Surrogate-model predictions

ML-r2SCAN+rVV10 predicts that a tetragonal SrCu$_{2}$O$_{2}$ (100)/palmierite-type Sr$_{3}$V$_{2}$O$_{8}$ (0001) junction has a work of separation of 1.11 J/m^2.